Machine-learning estimates, not calculations

4H-SiC, B on C's site next to In on Si's site / surrogate HSE06 (remark: shallow levels aren't counted) / position of the -1/-2 level above the VBM: 2.07 eV
wurtzite AlN (P63mc), complex of substitutional Fe on the Al sublattice and substitutional Hf on the Al sublattice / surrogate HSE06 (remark: shallow levels aren't counted) / +1/0 thermodynamic level (from VBM): 2.62 eV
α-Al2O3 (R-3c), La_Al substitutional defect directly beside substitutional S on the O site / ML-HSE06 (remark: shallow levels aren't counted) / +4/+2 charge-state transition energy above the VBM: 0.86 eV
wurtzite GaN, nearest-neighbor pair of Sc at a Ga site and substitutional N on the Ga sublattice / ML-HSE06 (remark: shallow levels aren't counted) / location of ε(+2/+1) above the valence band edge: 0.8 eV
monoclinic HfO2, Li on the Hf site next to a V_Hf vacancy / ML-estimated HSE06 (remark: shallow levels aren't counted) / ε(0/-1) − E_V: 1.07 eV
bixbyite In2O3, Si atom occupying an O site next to a Sn atom occupying an In site / surrogate HSE06 (remark: shallow levels aren't counted) / position of the +7/+5 level above the VBM: 0.79 eV